Properties predicted by machine learning:

[ML-HSE] Hf3Zr3SnGeO16 [P1], O interstitial (remark: further charges may be stable): charge-state transition level (0/+1) referenced to the VBM = 1.1 eV
[ML-HSE] CaMgGe [Pnma], Al on Ge's site (remark: further charges may be stable): charge-state transition level (0/+1) referenced to the VBM = 0.0 eV